1. Fe3Al10 in P63/mmc, interstitial Al (Al_{i}) diffusion, path: the easiest: ML-r2SCAN on a learned potential's paths migration barrier 0.72 eV
2. Sn(100) on GeO2(100) (rutile structure): ML-r2SCAN+rVV10 (remark: this method failed a lab check) ideal work of separation 0.41 J/m²
3. Li5Sr2Mg2O2F9 in P21/m, (0 1 0) facet, from the bulk band edges: ML-DFT-HSE06 ionisation energy 5.76 eV
4. Na3HoI6 in Cmc21, (1 0 0) facet, from the bulk band edges: ML-DFT-HSE06 (remark: 4f levels left out) ionisation energy 6.95 eV
5. Pb(111) on TaN-ended TaN(11−21) (ε-TaN structure): ML-r2SCAN+rVV10 (remark: this method failed a lab check) ideal work of separation 1.49 J/m²
6. Ti2Ni4Al3 in P-3m1, (0001) facet: ML-DFT-r2SCAN electron work function 4.46 eV
7. La3CuCaS7 in P63: ML-DFT-HSE06 optical dielectric constant 6.59
8. Ba3Sc8Po4O8N8 in R3m, (10-11) facet: ML-r2SCAN+rVV10 specific surface energy 1.08 J/m²